Source of all values: a machine-learned model estimating the named method's output, not calculations or measurements. Some random noise has been added.

For O on P's site next to Ti on In's site in zinc-blende InP (F-43m), ML-estimated HSE06 gives the binding energy (positive if they attract) (between neutral defects) as 0.8 eV.
With ML-estimated HSE06, the binding energy Eb (positive if bound) for neutral defects for the nitrogen vacancy complexed with a zinc interstitial defect in beta-silicon nitride is about 3.1 eV.
The short answer is that the ML-estimated HSE06 binding energy of the complex for neutral defects (> 0 is attractive) for rhenium substituting for gallium complexed with an interstitial nickel atom in GaP is about 1.17 eV.
Result for a Te_{O}-Y_{Ge} pair in α-quartz germanium oxide (P3121), ML-estimated HSE06 level, binding energy (positive if they attract) (between neutral defects): 2.09 eV.
Applied to B_i-Te_O in rutile SnO2, ML-estimated HSE06 gives the binding energy (positive if they attract) (between neutral defects) as -0.6 eV.
The ML-estimated HSE06 value of the binding energy (positive if they attract) (between neutral defects) for the Sᵢ-Mn_Sn associate in rutile SnO₂ (P4₂/mnm) is 1.8 eV.
As for a defect pair of F replacing Sb and Co at an interstitial site in GaSb-I, the binding energy (positive if they attract) (between neutral defects) with ML-estimated HSE06 comes out at 2.3 eV.
Next is the vacancy-Li pair (Va_Hf–Li_Hf) in monoclinic HfO2, where ML-estimated HSE06 puts the binding energy of the complex (energy cost of separating the pair) for neutral defects at about -0.22 eV.
The ML-estimated HSE06 result for the binding energy for neutral defects (energy released on pairing) of a C atom occupying an O lattice site paired with an interstitial Na atom (C_O–Na_i) in monoclinic gallia is 1.0 eV.
If ML-estimated HSE06 is used for B on the Zn site complexed with a Pt interstitial defect in cubic ZnS, the resulting binding energy for neutral defects (energy cost of separating the pair) is 2.2 eV.
This section concerns a vacancy of W next to interstitial Fe in 2H-WSe2 (P63/mmc), whose pairing energy for neutral pair from neutral constituents (energy released on pairing) in ML-estimated HSE06 is 3.6 eV.
We report the ML-estimated HSE06 E_bind for neutral defects (energy released on pairing) for Co on W's site next to interstitial Sc in 2H-WSe2 (P63/mmc) as 2.10 eV.
The predicted binding energy (positive if they attract) (between neutral defects) for the Sc–Hf complex (Sc$_{\mathrm{Ti}}$–Hf$_{\mathrm{i}}$) in tetragonal STO, using ML-estimated HSE06, is 4.16 eV.
According to ML-estimated HSE06, the pair stabilization energy (energy saved by combining two neutral defects into a neutral complex) for the nearest-neighbour configuration of the Mo monovacancy and germanium on the Te sublattice in 1L MoTe₂ equals 1.0 eV.
Within the ML-estimated HSE06 approximation, the pair binding energy (neutral defects, energy cost of separating the pair) for In on the Ga site next to a vacant Ga site in 3C-GaP takes the value 0.3 eV.
For H at the O position complexed with Sb at the O position in rhombohedral perovskite LaAlO<sub>3</sub>, the E<sub>bind</sub> for neutral pair from neutral constituents (positive means attraction) expected from ML-estimated HSE06 is 0.7 eV.
